| crystal | symmetry | theory | least unscreened plasma energy over polarisations [eV] |
|---|---|---|---|
| tetragonal HfRh4Sn3 | I4/mmm, tetragonal | ML-DFT (r2SCAN) | 2.47 |